Neural-network predictions for possibly hypothetical materials

crystal & functional & remark & static dielectric constant \\
\hline
amorphous Hf59Y36Ir5 oxynitride with 48% N & ML-DFT-r2SCAN & a learned potential made the glass & 22.9 \\
Ba$_{0.89}$Si$_{0.11}$O$_{1.11}$ glass & ML-DFT-r2SCAN & a learned potential made the glass & 17.3 \\
amorphous Li47La35B18 oxide & ML-DFT-r2SCAN & a learned potential made the glass & 16.1 \\
amorphous Ge48Ca35Te8Zr9 oxide & ML-DFT-r2SCAN & a learned potential made the glass & 11.4 \\
amorphous Bi56In44 oxide & ML-DFT-r2SCAN & a learned potential made the glass & 21.4 \\
Hf$_{0.36}$Ge$_{0.35}$Zn$_{0.16}$Sn$_{0.13}$O$_{1.84}$ glass & ML-DFT-r2SCAN & a learned potential made the glass & 13.4 \\
amorphous Si77Ca18P5 oxide & ML-DFT-r2SCAN & a learned potential made the glass & 5.36 \\
amorphous Mo55Al45 oxynitride with 44% N & ML-DFT-r2SCAN & a learned potential made the glass & 16.9 \\